Surrogate-model predictions

MnF2(100) (P42/mnm) grown on Fe2O3(01-12) (R-3c); ML-r2SCAN+rVV10; ideal work of separation (W_sep) 1.15 J/m2
Nb5Si3(101) (I4/mcm) grown on Hf(0001) (P63/mmc); ML-r2SCAN+rVV10; ideal work of separation (W_sep) 4.12 J/m2
LuPd(100) (Pm-3m) grown on Ti5Se4(110) (I4/m); ML-r2SCAN+rVV10; ideal work of separation (W_sep) 2.07 J/m2
6H SiC(0001)B grown on CaH2(001) (Pnma); ML-r2SCAN+rVV10; ideal work of separation (W_sep) 1.99 J/m2
NbTe2(10-1) (C2/m) grown on TaB(010) (Cmcm); ML-r2SCAN+rVV10; ideal work of separation (W_sep) 2.44 J/m2
WB(001) (I41/amd) grown on Bi(0001) (R-3m); ML-r2SCAN+rVV10; ideal work of separation (W_sep) 1 J/m2
Al2O3(100) (C2/m) grown on SrBi2Ta2O9(100) (Cmc21); ML-r2SCAN+rVV10; ideal work of separation (W_sep) 0.84 J/m2
Fm-3m Cu(111) on Pmmn Cu3Ge(001); ML-r2SCAN+rVV10; ideal work of separation (W_sep) 2.98 J/m2